Wherever a method is named below, the value is a machine-learned estimate of what it would give, not a calculation or measurement. Some random noise has been added.

Turning to the first-neighbour pair formed by Te on the P sublattice and the Ag_i defect in GaP (remark: all defects neutral), the ML-HSE06 defect-defect binding energy amounts to 0.3 eV.
For reference, the ML-HSE06 binding energy for a complex of interstitial Ru and Cd at a site normally held by B at nearest-neighbour separation in cubic BN (remark: all defects neutral) is 4.40 eV.
Evaluating the pair binding energy (energy of the isolated neutral defects minus that of the neutral pair) for one Na atom in an interstitial position immediately neighbouring Hf occupying one C site in diamond with ML-HSE06 gives 2.5 eV.
Note that the ML-HSE06 binding energy (drop in energy from two distant neutral defects to one neutral pair) for substitutional Ga on the Al site adjacent to Hf substituting for Al in θ-Al2O3 is about 0.9 eV.
In this work, the pair binding strength (energy by which the neutral pair lies below its separate neutral constituents) for the first-neighbour pair formed by Zn at an interstitial site and one As atom in place of a host Te atom in CdTe (F-43m) at the ML-HSE06 level is 1.7 eV.
Density functional theory with ML-HSE06 puts the neutral complex binding energy for a vacant As site adjacent to an interstitial Na atom in zinc-blende BAs at 3.6 eV.
Modelling a complex of one Nb atom in place of a host La atom and the P_O substitutional defect at nearest-neighbour separation in LaAlO3 with ML-HSE06, one finds that the neutral-pair binding energy is about 5.2 eV.
Using ML-HSE06, we find that the defect binding energy (pair and separate parts all uncharged, positive means bound) for a defect pair in SnO with the Hf_Sn substitutional defect next to the H interstitial is 1.8 eV.
For the neutral-pair binding energy (positive when the pair is more stable than its separate neutral parts) for the nearest-neighbour pair of the Ag_i defect and one Hf atom in place of a host C atom in diamond, the ML-HSE06 value is 1.99 eV.
If you need the pair dissociation energy (energy needed to split the neutral pair into isolated neutral defects) for an added Sc atom on top of the layer and Re occupying one Mo site on neighbouring sites in monolayer MoS2, ML-HSE06 gives 1.5 eV.
In the case of the defect formed when a vacant Sn site captures an extra Li atom between lattice sites in SnO2, the neutral binding energy (referenced to the two isolated neutral defects, positive if pairing is favoured) from ML-HSE06 is 4.27 eV.
Property: binding energy; system: the nearest-neighbour pair of the C_As substitutional defect and Fe substituting for B in BAs (F-43m) (remark: all defects neutral); ML-HSE06 value: 1.4 eV.
This section concerns an extra Na atom between lattice sites adjacent to substitutional Ba on the B site in BN (P63/mmc) (remark: all defects neutral), whose defect-defect binding energy in ML-HSE06 is 5.6 eV.
ML-HSE06 puts the binding energy (separated minus paired, all defects neutral) for Hf occupying one W site as a nearest neighbour of the Zr-on-W substitution in WS2 (P63/mmc) at 0.5 eV.
